1. InGaP$_{2}$(001)/hafnium dihydride interface: ML-r2SCAN specific interface energy γ$_{i}$ 0.41 J/m²
2. CrB on ZnO(10-10): ML-r2SCAN specific interface energy γ$_{i}$ 2.46 J/m²
3. indium arsenide (001)/ZrCr$_{2}$ interface: ML-r2SCAN specific interface energy γ$_{i}$ -0.12 J/m²
4. ZrZn2 on InAs(001): ML-r2SCAN specific interface energy γ$_{i}$ 0.08 J/m²
5. EuSi2 on Si(110), with segregated Sn: ML-r2SCAN specific interface energy γ$_{i}$ 1.05 J/m²
6. gallium nitride (000$\bar{1}$)/molybdenum sesquisulfide interface: ML-r2SCAN specific interface energy γ$_{i}$ 1.58 J/m²
7. CdZnTe$_{2}$(110)/ytterbium interface: ML-r2SCAN specific interface energy γ$_{i}$ -3.13 J/m²
8. α-Ga$_{2}$O$_{3}$(0001)/TaRu interface: ML-r2SCAN specific interface energy γ$_{i}$ -0.45 J/m²
9. β-Ga$_{2}$O$_{3}$(100)/Cr$_{3}$Ga interface: ML-r2SCAN specific interface energy γ$_{i}$ 2.23 J/m²
10. gallium nitride (0001)/thulium interface: ML-r2SCAN specific interface energy γ$_{i}$ -3.87 J/m²
11. 4H-SiC(000$\bar{1}$)/PtTe interface: ML-r2SCAN specific interface energy γ$_{i}$ 0.73 J/m²
12. α-Ga$_{2}$O$_{3}$(0001)/niobium diboride interface: ML-r2SCAN specific interface energy γ$_{i}$ 0.44 J/m²
13. LaCu2 on Ge(110): ML-r2SCAN specific interface energy γ$_{i}$ -1.07 J/m²
14. NbIr on ZnO(000-1): ML-r2SCAN specific interface energy γ$_{i}$ -0.73 J/m²
15. gallium nitride (000$\bar{1}$)/yttrium monotelluride interface: ML-r2SCAN specific interface energy γ$_{i}$ 0.45 J/m²
16. zinc telluride (110)/ErAu interface: ML-r2SCAN specific interface energy γ$_{i}$ -0.29 J/m²